A single germanium impurity atom in C in No. 194 was studied in ML-r2SCAN+rVV10, where its enthalpy of dissolution of the solute from its elemental form equals 6.0 eV. amorphous SiO2/HfO2 with an oxide layer of 50% Al and 50% Ho was studied in ML-r2SCAN meta-GGA (remark: a learned potential made the glass; this method failed a lab check; the HfO2 is largely crystalline), where its ΔV<sub>T</sub> equals -0.15 V. Within ML-r2SCAN meta-GGA, amorphous SiO2/HfO2 with an oxide layer of 75% Zr and 25% Mo (remark: a learned potential made the glass; this method failed a lab check; the HfO2 is largely crystalline) is found to have a ΔV<sub>T</sub> of -0.14 V. Within ML-r2SCAN meta-GGA, Nb4VS8 in P63/mmc is found to have a bulk modulus of 84 GPa. Within ML-r2SCAN meta-GGA, Au<sub>2</sub>CuIn<sub>3</sub>(101) in No. 129 is found to have a work function of 4.2 eV. Within ML-r2SCAN meta-GGA, Cs<sub>2</sub>LiPO<sub>4</sub> in No. 216 is found to have an optical permittivity ε<sub>opt</sub> of 2.7. Si8N5 in C2/m was studied in ML-r2SCAN meta-GGA, where its bulk modulus equals 143 GPa. A neutral vacancy on the Ni sublattice (V<sub>Ni</sub>) in CaNi<sub>2</sub>Si in No. 194 (nickel chemical potential at its upper limit) was studied in ML-r2SCAN meta-GGA, where its formation enthalpy equals 1.0 eV. Within ML-r2SCAN meta-GGA, melt-quenched amorphous (Al<sub>2</sub>O<sub>3</sub>)<sub>0.588</sub>(Y<sub>2</sub>O<sub>3</sub>)<sub>0.284</sub>(La<sub>2</sub>O<sub>3</sub>)<sub>0.088</sub>(SiO<sub>2</sub>)<sub>0.039</sub> (remark: a learned potential made the glass) is found to have a per-atom formation energy of -3.4 eV per atom. Within ML-PBEsol+U, KV<sub>4</sub>O<sub>10</sub>F in No. 8 is found to have an optical permittivity ε<sub>opt</sub> of 4.7. Within ML-RPBE, the (013) surface of Pb2ZnSi2O7 in Fddd is found to have a H adsorption energy (RPBE) of 0.5 eV. Within ML-r2SCAN meta-GGA, CaAu<sub>2</sub>Si<sub>2</sub>(101) in No. 139 is found to have a work function of 3.2 eV. Within ML-r2SCAN with HSE06's shift, amorphous Si65B25P10 oxide (remark: a learned potential made the glass; this method failed a lab check) is found to have an estimated Tauc gap energy E<sub>T</sub> of 8.1 eV. Within an ML model of a dielectric-dependent hybrid+SOC, the CaHfO<sub>3</sub>/LaAl<sub>0.5</sub>Sc<sub>0.5</sub>O<sub>3</sub> heterojunction (substrate: BiScO<sub>3</sub>(001)) (remark: this method failed a lab check) is found to have a conduction band offset of LaAl<sub>0.5</sub>Sc<sub>0.5</sub>O<sub>3</sub> with respect to CaHfO<sub>3</sub> of 0.0 eV. Within ML-r2SCAN with HSE06 band edges, diamond(110) with a TaPd<sub>3</sub> overlayer (remark: this method failed a lab check) is found to have an n-SBH of 4.3 eV. Within ML-r2SCAN on a learned potential's paths, Au migration by the interstitial mechanism in CaAu3Sn in P4/nmm (path: the easiest) is found to have a diffusion energy barrier of 0.2 eV.